Values estimated by a neural network for possibly hypothetical materials

ZnP4 (P41212), S on P's site, in the growth that favours it most by ML-r²SCAN with HSE06 band edges (remark: further charges may be stable) → defect formation energy with E_F halfway between the VBM and CBM 1.12 eV
CuAl5Te8 (F-43m), Te_{Cu} center, at the chemical potential limit most favorable to the defect by ML-r²SCAN with HSE06 band edges (remark: further charges may be stable) → defect formation energy with E_F halfway between the VBM and CBM 2.00 eV
PtCOI2 (C2/c), Be_{C} center by an ML model of the study of a defect (r²SCAN+rVV10, against HSE06's band edges, with one trapped carrier's self-interaction removed) (remark: further charges may be stable) → E_f(defect) at E_F = (E_V + E_C)/2 for the most favorable chemical potentials 2.30 eV
NaHf2(AsO4)3 (R-3c), Te_{As} center, at the chemical potential limit most favorable to the defect by ML-r²SCAN with HSE06 band edges (remark: further charges may be stable) → defect formation energy with E_F halfway between the VBM and CBM 1.17 eV
MgTe (magnesium telluride) (F-43m), O_{Te} center, at the chemical potential limit most favorable to the defect by ML-r²SCAN+rVV10 with HSE06 band edges (remark: further charges may be stable) → defect formation energy with E_F halfway between the VBM and CBM 2.18 eV
CaYGaGeO6 (Pm), Ga_{i} center, at the chemical potential limit most favorable to the defect by ML-r²SCAN with HSE06 band edges (remark: further charges may be stable) → defect formation energy with E_F halfway between the VBM and CBM 4.28 eV
Sr3(PO4)2 (strontium orthophosphate) (R-3m), H_{i} center, at the chemical potential limit most favorable to the defect by ML-r²SCAN with HSE06 band edges (remark: further charges may be stable) → defect formation energy with E_F halfway between the VBM and CBM 1.81 eV
MgZn2Se2S (Cmc21), B_{i} center, at the chemical potential limit most favorable to the defect by ML-r²SCAN+rVV10 with HSE06 band edges (remark: further charges may be stable) → defect formation energy with E_F halfway between the VBM and CBM 4.20 eV